Output of a DFT surrogate for known or invented materials (not first-principles results)

When Sc2Co3Li in P63/mmc is calculated with ML-r2SCAN, the predicted band gap is 0.00 eV.
We ran ML-r²SCAN+rVV10 on bilayer GaAsS4 (remark: this method failed a lab check) and found that its work of separation is 0.239 J/m².
When a (10-10) slab of ScOsGe in P-62m is calculated with ML-r2SCAN, the work function is 4.02 eV.
We ran ML-r²SCAN+rVV10 on Sr4La7ZrCu8 in P3m1 and found that its predicted band gap is 0.00 eV.
We ran ML-r2SCAN on Mg2CdS3 in Cmc21 and found that its electronic permittivity by r2SCAN is 4.24.
When Mn4Zn15Ga8O31 in P1 is calculated with ML-HSE06, the predicted band gap is 1.94 eV.
We ran ML-r²SCAN+rVV10 with HSE06 band edges on monolayer HfS2 on V(110) (remark: this method failed a lab check) and found that its electron barrier is 0.50 eV.
When a (0001) slab of ReFeSi in P3m1 is calculated with ML-r2SCAN, the surface energy is 2.29 J/m².
We ran ML-r²SCAN+rVV10 on ordered Mg0.8Cd0.2Se in P3m1 and found that its mean lattice thermal conductivity with one isotope of each element at 300 K by the Boltzmann equation in r2SCAN is 8.7 W/(m K).
We ran ML-r2SCAN on Ba3HSi5B7O24 in P1 (at a temperature of 300 K) and found that its isotopically pure lattice thermal conductivity is 3.15 W/(m K).
We ran an ML model of a dielectric-dependent hybrid + SOC on Sr0.5Pb0.5TiO3/K0.5Na0.5NbO3, (001) orientation, at the in-plane lattice constant of AgNbO3 (remark: this method failed a lab check) and found that its electron barrier from the first layer into the second is -0.57 eV.
We ran ML-r²SCAN with HSE06 band edges on YZn3 on an AlGaN2(0001) substrate (remark: this method failed a lab check) and found that its electron barrier is 1.43 eV.